Estimates, from a fitted model

# ML-estimated c lattice parameter [angstroms]
Eu2Si2Sm (I4/mmm): 10.96
Ca2Se2Ti9 (P31): 5.42
GdGePd (P63mc): 5.86
PbAsGeTe4 (R-3m): 30.55
Ag5LiSe3 (P4/nbm): 5.75
Tb5B6Fe19 (P6/mmm): 5.32
CuHg (P4/mmm): 4.184
SnCo3AlSeS (R-3m): 13.69
Ti5P3 (P63/mcm): 5.49
LaMg2Ga2 (P4/nmm): 9.05
ZrLuGe (P4/nmm): 8.20
Tm2Se2S7 (P42/ncm): 7.32
Er2Al6Ge4Mg (R-3m): 17.45
NiAlLu (P-62m): 3.679
SnGe2 (P63/mmc): 11.05
Mo2Ag3Li3O6F6 (R-3): 14.51